ML-r2SCAN+U gives Cu2FeNbO6(311) [Fm-3m] an offset of occupied surface levels above the VB edge of 0.371 eV.
ML-r2SCAN+rVV10 predicts that Sr2MnTe6 [Amm2] has an atomic volume of 31.9 Å³ per atom.